Q: What does ML-r²SCAN+rVV10 give for MgTi₂O₅(110) covered by cubic HfO₂(110) (remark: this method failed a lab check)?
A: The work of separation is 2.0 J/m².

Q: What does ML-r²SCAN+rVV10 give for LiF(100) covered by BaMg₂As₂(101̄1) (remark: this method failed a lab check)?
A: The work of separation is 0.4 J/m².